Rough figures, taken from calculations and perturbed at random

According to approximate HSE06, one Cu atom in an interstitial position immediately neighbouring the In_Hf substitutional defect in monoclinic HfO2 in P21/c has a binding energy (Fermi level at mid-gap) of 0.43 eV.

According to approximate HSE06, a complex of the Al-on-C substitution and substitutional S on the C site at nearest-neighbour separation in diamond has a binding energy (positive if they attract) (Fermi level at the valence band's top) of 1.53 eV.

At the approximate HSE06 level, yttrium on the titanium site in anatase TiO2 (remark: the host may rearrange around Y_Ti(+1)) shows a (+1/0) level measured from the valence band maximum of 0.53 eV.

According to approximate HSE06, the Li_Zn-S_O pair in wurtzite ZnO in P63mc (remark: Li_Zn–S_O(+5) can rearrange into a lower defect; Li_Zn–S_O(+5) may not be converged; Li_Zn–S_O(+3) has rearranged away from the named sites; Li_Zn–S_O(+3) may not be converged) has a (+5/+3) level measured from the valence band maximum of -0.29 eV.

According to approximate HSE06, a complex of a C atom occupying a N site and Ti replacing an Al atom in wurtzite AlN in P63mc has a binding energy when E_F lies at the conduction band's bottom of -0.59 eV.

At the approximate HSE06 level, the nearest-neighbour configuration of an extra O atom between lattice sites and C occupying one Al site in α-Al2O3 shows a neutral-state association energy of 2.69 eV.

At the approximate r2SCAN level, In interstitial in charge state +1 in 4H-SiC shows a migration energy (within the (0 0 1) plane) of 2.76 eV.

At the approximate HSE06 level, N on O's site next to Y on Zr's site in HfZrO4 in Pc (an ordered alloy) shows a transition level above valence band (+2/+1) of 1.79 eV.

At the approximate HSE06 level, Sb on Si's site next to a vacancy of Ge in SiGe, ordered as zinc blende (the real alloy is random) (remark: Sb_Si–v_Ge(0) can rearrange into a lower defect; Sb_Si–v_Ge can rearrange into a lower defect; v_Ge(0) can rearrange into a lower defect) shows a neutral complex dissociation energy of 2.05 eV.

At the approximate HSE06 level, P on N's site next to Sn on Ga's site in wurtzite GaN shows a fixed-charge binding energy for P_N(0) + Sn_Ga(+1) → P_N–Sn_Ga(+1) of -0.35 eV.

According to approximate r2SCAN, the -1 state of F interstitial in InGaAs2 in P-4m2 (ordered zinc-blende) (remark: The lowest form's or the saddle's largest moves, in the smaller cell and then in HSE06, add up to over 0.8 Å, so HSE06's value is less sure) has an activation energy for migration (within the (0 0 1) plane) of 0.33 eV.

According to approximate HSE06, a vacancy on the B site in cubic BAs in F-43m (remark: at or just beyond a band edge in HSE06) has a transition level for +1/0 relative to the VBM of -0.08 eV.

At the approximate HSE06 level, Sb substituting for Ge beside Sb substituting for Ge in rutile GeO2 shows a binding energy with pair and constituents neutral of -0.54 eV.

According to approximate HSE06, the first-neighbour pair formed by the O vacancy and a single O vacancy in hexagonal La2O3 in P-3m1 has a charge transition level (0/-1) below the conduction band minimum of 0.68 eV.

At the approximate HSE06 level, Cl on O's site next to Si on Ga's site in β-Ga2O3 in C2/m (remark: at or just beyond a band edge in HSE06) shows a +2/0 level relative to the VBM of 3.96 eV.

At the approximate HSE06 level, the F_i-H_i complex in low quartz (SiO2) (remark: F_i can rearrange into a lower defect) shows a neutral complex dissociation energy of 6.16 eV.

According to approximate HSE06, a nearest-neighbor pair of Sn on the Ge site and substitutional Al on the Ge sublattice in diamond-cubic Ge has an energy lowering upon pairing, Al_Ge(-1) + Sn_Ge(0) → Al_Ge–Sn_Ge(-1) of -0.17 eV.

According to approximate r2SCAN, In(W) diffusing via V(W) in bcc W has an energy barrier for diffusion (excluding formation) (in all three dimensions) of 2.53 eV.

At the approximate HSE06 level, a complex of Hf at an Al site and a vacancy on the La site in rhombohedral LaAlO3 in R-3c shows a E(-1/-2) − E_VBM of 0.63 eV.

According to approximate HSE06, N replacing an O atom paired with Ta in place of one Sn atom in rutile SnO2 has a location of ε(+1/0) above the valence band edge of 1.58 eV.

According to approximate HSE06, a complex of substitutional O on the N sublattice and an extra, interstitial O atom in β-Si3N4 has a -1/-3 level, VBM-referenced of 5.71 eV.

At the approximate HSE06 level, substitutional F on the O sublattice next to a V_Sc vacancy in cubic Sc2O3 shows a binding energy evaluated at mid-gap of 1.17 eV.

According to approximate r2SCAN, Ti on the Co site paired with a Co vacancy in CoSi2 (fluorite-type) has an energy barrier for diffusion (excluding formation) (in all three dimensions) of 2.59 eV.

At the approximate HSE06 level, Al in place of one Y atom in cubic Y2O3 in Ia-3 shows an energy of the +1/0 transition below the conduction band bottom of 4.95 eV.